Output of a DFT surrogate for known or invented materials (not first-principles results):

formula; theory; remark; n-type SBH [eV]
hexagonal NbSe2(0001)/rhombohedral Ba3As2O8(0001) interface; ML-r²SCAN+rVV10 with HSE06 band edges; this method failed a lab check; 5.11